Estimated by a model fitted to DFT

Formula; Theory; Remark; Work of separation [J/m²]
Mo5Si3 (100)/Mo3Ga (100); surrogate r2SCAN+rVV10; -; 4.73
Hf3Al3C5 (0001)/Bi2GeTe4 (0001); surrogate r2SCAN+rVV10; this method failed a lab check: work of separation; 1.47
VNi3 (001)/TiIr3 (100); surrogate r2SCAN+rVV10; -; 5.93
Ni3Si (110)/Sn (100); surrogate r2SCAN+rVV10; -; 3.12
NdS (100)/rhombohedral GeTe (11-20); surrogate r2SCAN+rVV10; this method failed a lab check: work of separation; 0.86
CaCO3 (10-14)/Ta3N5 (001); surrogate r2SCAN+rVV10; -; 1.26
PdCoO2 (0001)/YH2 (111); surrogate r2SCAN+rVV10; -; 4.76
Fd-3m HfMo2(100) on Pnma BiCuS2(001); surrogate r2SCAN+rVV10; this method failed a lab check: work of separation; 3.58
Ba2TiO4 (10-1)/CuCl (110); surrogate r2SCAN+rVV10; -; 0.74
Ag2O (110)/HfSe3 (001); surrogate r2SCAN+rVV10; -; 0.85
SrBi2O4 (100)/HfSiO4 (100); surrogate r2SCAN+rVV10; -; 0.48
Cs2S (100)/Cu2ZnSnS4 (100); surrogate r2SCAN+rVV10; -; 0.57
YOF (0001)/InGaO3 (10-12); surrogate r2SCAN+rVV10; -; 1.17
SrTiO3 (110)/orthorhombic BaTiO3 (100); surrogate r2SCAN+rVV10; -; 1.35
Ni3P (110)/Sb2Te (0001); surrogate r2SCAN+rVV10; -; 1.18
LaRu2 (100)/Yb (100); surrogate r2SCAN+rVV10; -; 2.4
P-62m Pt2Ge(10-11) on Pm-3m ZrIr3(110); surrogate r2SCAN+rVV10; -; 3.95
YB2 (10-11)/TiGa3 (112); surrogate r2SCAN+rVV10; -; 2.41
NiS (11-20)/Sc5Ge3 (10-10); surrogate r2SCAN+rVV10; -; 3.12
I4/mmm Pa(110) on P21/c Co2Al9(101); surrogate r2SCAN+rVV10; -; 3.88
Sb2Te (0001)/Cu3Au (100); surrogate r2SCAN+rVV10; -; 1.47
Al (110)/NbBO4 (100); surrogate r2SCAN+rVV10; this method failed a lab check: work of separation; 1.56
Au(001) on BaF2(110) (fluorite structure); surrogate r2SCAN+rVV10; this method failed a lab check: a work of adhesion's change between two substrates; 0.41
Nb (110)/LaOCl (001); surrogate r2SCAN+rVV10; this method failed a lab check: work of separation; 0.73